{"formula": "Al5S6", "sg": "C2/m", "xc": "ML-r²SCAN+rVV10", "elastic constant (C12) [GPa]": 37}
{"formula": "Cs2NiP2", "sg": "Cmcm", "xc": "ML-r²SCAN+SOC", "valence spin splitting coefficient α [eV Å]": 0.0000}
{"formula": "TaTi2AlB8", "sg": "P6/mmm", "xc": "ML-DFT (r2SCAN)", "cohesive energy [eV/atom]": 6.60}
{"formula": "HfCrMoRh", "sg": "P4mm", "xc": "ML-DFT (r2SCAN)", "reflectance (dip in reflectance) [%]": 52.4}
{"formula": "VPdAu", "sg": "Pmmn", "xc": "ML-DFT (r2SCAN)", "size of the spin polarisation at Fermi level [%]": 0.0}
{"formula": "AgPb4O4Cl", "sg": "P4/n", "xc": "ML-r²SCAN+rVV10 shifted to the HSE06 gap", "birefringence at 589 nm": 0.032}
{"formula": "Ca2Ag3MoO6", "sg": "C2/m", "case": "at a temperature of 300 K", "xc": "ML-DFT (r2SCAN)", "lattice thermal conductivity (c) [W/(m K)]": 8.3}
{"formula": "Zr6RhZn", "sg": "R-3", "xc": "ML-DFT (r2SCAN)", "least unscreened plasma energy over polarisations [eV]": 3.01}